# Machine-learning estimates for real and hypothetical materials (not simulated directly)

Calculations on amorphous GeSbS (atomic ratio Ge:Sb:S = 32:55:13) with ML-r²SCAN+D3 (remark: a learned potential made the glass) yield an estimated band gap (tail states excluded) of 1.04 eV. Calculations on amorphous Ta73Se27 oxynitride with 10% N with ML-r²SCAN (remark: a learned potential made the glass) yield an estimated electronic band gap taking tail states into account of 2.86 eV. Calculations on amorphous GaAsTeSe (atomic ratio Ga:As:Te:Se = 17:24:48:11) with ML-r²SCAN+D3 (remark: a learned potential made the glass) yield an estimated band gap (tail states excluded) of 1.12 eV. Calculations on amorphous Si–Sr–Ta–O–N (22.4 at.% Si, 10.6 at.% Sr, 4.9 at.% Ta, 50.9 at.% O and 11.2 at.% N) with ML-r²SCAN (remark: a learned potential made the glass) yield an estimated electronic band gap taking tail states into account of 3.20 eV. With ML-r²SCAN+D3, we obtain for amorphous Ge10Ga10Te43Se37 (remark: a learned potential made the glass) an estimated band gap (tail states excluded) of 1.13 eV. With ML-r²SCAN+D3, we obtain for amorphous As21Si16Se63 (remark: a learned potential made the glass) an estimated band gap (tail states excluded) of 2.01 eV. Calculations on amorphous Si–Al–O–N (24.4 at.% Si, 13.7 at.% Al, 47 at.% O and 14.9 at.% N) with ML-r²SCAN (remark: a learned potential made the glass) yield an estimated electronic band gap taking tail states into account of 3.79 eV. Calculations on amorphous GeSbTeSe (atomic ratio Ge:Sb:Te:Se = 12:20:15:53) with ML-r²SCAN+D3 (remark: a learned potential made the glass) yield an estimated band gap (tail states excluded) of 1.47 eV.